Neural-network predictions for possibly hypothetical materials

ML-r²SCAN+rVV10 predicts that AuRuLa$_3$ in P2$_1$/m, No. 11 has a resistivity times mean free path along worst axis of 34.6 ×10⁻¹⁶ Ω m².
ML-r²SCAN+rVV10 predicts that Ho$_5$BTe$_4$ in I4/m, No. 87 has a resistivity times mean free path along worst axis of 29.9 ×10⁻¹⁶ Ω m².
ML-r²SCAN gives HfZr21CoB13 in Immm a resistivity times mean free path along worst axis of 42.7 ×10⁻¹⁶ Ω m².
ML-r²SCAN gives Ni$_6$SiAs in P4/mmm, No. 123 a resistivity times mean free path along worst axis of 21.5 ×10⁻¹⁶ Ω m².